These notes report only estimates from a machine-learned model of what the named methods would give, not calculations or measurements. Some random noise has been added.

The ML-predicted r²SCAN+rVV10 data give the work of separation (relaxed separated slabs minus the joined interface, per unit area, with the impurity on its preferred side) for the NiAl (110)/Ta2C (01-12) (anti-CdI2 structure) interface after the addition of 1.2e15 atoms/cm² of oxygen (remark: this method has passed no lab check, and failed one on pairs that react) as 1.5 J/m^2.
For the E_bind (neutral pair from neutral constituents, > 0 is attractive) of the B_i-Al_Sn associate in α-SnO, ML-predicted HSE06 yields -0.1 eV.
The interfacial work of separation (both surfaces relaxed, impurity retained by the one that binds it more strongly) obtained with ML-predicted r²SCAN for the Ru (0001)-on-ZrC (110) (rock salt structure) interface carrying hydrogen at a coverage of 0.30 ML (remark: not checked against measurements) is 3.10 J/m^2.
In this work, the binding energy of the complex (positive = bound) for neutral pair from neutral constituents for the (H_{As} + Tiᵢ) complex in cubic GaAs at the ML-predicted HSE06 level is 2.25 eV.
This section concerns a nearest-neighbor Na_{i}–N_{O} pair in InGaZnO4 (P2/m, #10, long-range-ordered alloy), whose binding energy (positive if they attract) (between neutral defects) in ML-predicted HSE06 is 2.1 eV.
Turning to a pair made of substitutional tin and a ruthenium interstitial in cubic diamond (carbon), the ML-predicted HSE06 binding energy for neutral defects (isolated defects minus complex) amounts to 0.3 eV.
The ML-predicted HSE06 result for the interstitial detachment energy (cost of moving the added interstitial far from the cluster, all species neutral) of the complex formed when interstitial lithium joins a monovacancy with three Be substituted in its first shell in Si-I is 1.8 eV.
For the trap binding energy (last interstitial only, all species neutral, positive if trapped) for a single Zn3V defect in α-Ge after capturing chromium at an interstitial site, the ML-predicted HSE06 value is 1.8 eV.
Checked the ML-predicted r²SCAN segregation energy (energy change on moving the dopant from inside the semiconductor to its most stable interface site) for interstitial manganese at the Lu3Si5/Si (111) interface (remark: an idealized interface) and got -1.19 eV.
Based on ML-predicted HSE06, the complex binding energy (positive = bound) for neutral pair from neutral constituents for a substitutional Ni dopant paired with the Al interstitial in Si-I is estimated at 2.5 eV.
The binding energy Eb (isolated defects minus complex) for neutral pair from neutral constituents for S on Si's site next to interstitial Co in diamond cubic Si (Fd-3m), according to ML-predicted HSE06, is 0.9 eV.
